{"compound": "Be3Sn on amorphous HfO2", "method": "ML-r²SCAN", "remark": "a learned potential made the glass; this method failed a lab check", "effective work function [eV]": 3.47}
{"compound": "Bi-II", "system": "Ga as a dilute alloying solute", "method": "ML-r2SCAN+rVV10", "heat of solution from its element [eV]": 0.42}
{"compound": "orthorhombic UGaAuSi3 (110)", "space_group": "Fmmm", "method": "ML-r²SCAN", "surface energy [J/m²]": 1.01}
{"compound": "orthorhombic CsAu2TeS4", "space_group": "I222", "method": "ML-HSE", "estimated band gap [eV]": 1.35}
{"compound": "Ca5Ga2As6", "space_group": "Pbam", "system": "C on As's site", "method": "ML-r2SCAN with HSE06 band edges", "remark": "further charges may be stable", "transition level above valence band (0/-1) [eV]": 0.19}
{"compound": "amorphous Si81La19 oxynitride with 39% N", "method": "ML-r2SCAN with HSE06's shift", "remark": "a learned potential made the glass; this method failed a lab check", "estimated Tauc gap [eV]": 4.98}
{"compound": "LiAsSe2", "space_group": "Cc", "system": "N on Se's site", "method": "ML-r2SCAN with HSE06 band edges", "remark": "further charges may be stable", "transition level above valence band (0/-1) [eV]": 0.31}
{"compound": "monoclinic Sr3As2Se8", "space_group": "P21/c", "method": "ML-r2SCAN+rVV10", "electron effective mass [electron masses]": 0.48}